According to ML-r2SCAN meta-GGA, LaMg$_8$Ni$_4$ (No. 139) has a permittivity at 633 nm (ε2) of 18.8.
At the ML-r2SCAN meta-GGA level, GePd$_3$Si$_4$Sr$_2$ (No. 115) shows a permittivity at 633 nm (ε2) of 14.6.
At the ML-r2SCAN meta-GGA level, CaGe$_2$Sm$_2$ (No. 127) shows a permittivity at 633 nm (ε2) of 17.2.
According to ML-r2SCAN meta-GGA, LaRh$_6$Y$_5$ (No. 71) has a permittivity at 633 nm (ε2) of 11.1.
At the ML-r2SCAN meta-GGA level, FeGeHf (No. 139) shows a permittivity at 633 nm (ε2) of 17.9.
According to ML-r2SCAN+rVV10, NbSe$_4$Zr (No. 10) has a permittivity at 633 nm (ε2) of 8.2.
According to ML-r2SCAN meta-GGA, AsC$_{12}$Ca$_2$Li (No. 164) has a permittivity at 633 nm (ε2) of 1.7.
At the ML-r2SCAN meta-GGA level, Co$_4$Sb$_2$Sc (No. 136) shows a permittivity at 633 nm (ε2) of 21.1.
At the ML-r2SCAN+rVV10 level, Sr2Ca3Sb3 (P63/mcm) shows a permittivity at 633 nm (ε2) of 5.6.
At the ML-r2SCAN meta-GGA level, C$_2$Ge$_8$Hf$_{15}$ (No. 139) shows a permittivity at 633 nm (ε2) of 16.6.
At the ML-r2SCAN meta-GGA level, Ge$_4$PtSn (No. 160) shows a permittivity at 633 nm (ε2) of 27.8.
According to ML-r2SCAN meta-GGA, ScVZn$_4$ (No. 191) has a permittivity at 633 nm (ε2) of 19.1.
According to ML-r2SCAN meta-GGA, OPtSi$_4$Ti (No. 63) has a permittivity at 633 nm (ε2) of 22.4.
At the ML-r2SCAN meta-GGA level, HoTiPd4 (C2/m) shows a permittivity at 633 nm (ε2) of 18.7.
At the ML-r2SCAN meta-GGA level, Mg3CuSc3Ge2 (P-62m) shows a permittivity at 633 nm (ε2) of 22.8.
According to ML-r2SCAN meta-GGA, Ru$_2$Ti (No. 63) has a permittivity at 633 nm (ε2) of 39.6.